# ML estimates for possibly hypothetical materials (not calculations)

## Hg0.0625Cd0.9375S0.75Te0.25–AlAs1−xSbx (x = 0.9375) heterointerface, pseudomorphic on In0.5Al0.5Sb(110)
ML-HSE06 with spin–orbit coupling results
remark: this method failed a lab check
conduction band offset of the second layer with respect to the first layer: 1.31 eV

## GaAs1−xPx (x = 0.375)–AlxGa1−xP (x = 0.375) heterointerface, pseudomorphic on GaAs(001)
ML-HSE06 with spin–orbit coupling results
remark: this method failed a lab check
conduction band offset of the second layer with respect to the first layer: -0.27 eV

## GaAs1−xSbx (x = 0.9375)–InxGa1−xAs (x = 0.625) heterointerface, pseudomorphic on GaAs(001)
ML-HSE06 with spin–orbit coupling results
remark: this method failed a lab check
conduction band offset of the second layer with respect to the first layer: -0.61 eV

## Hg0.375Zn0.625S0.625Se0.375–ZnSe heterointerface, pseudomorphic on GaAs(110)
ML-HSE06 with spin–orbit coupling results
remark: this method failed a lab check
conduction band offset of the second layer with respect to the first layer: 0.80 eV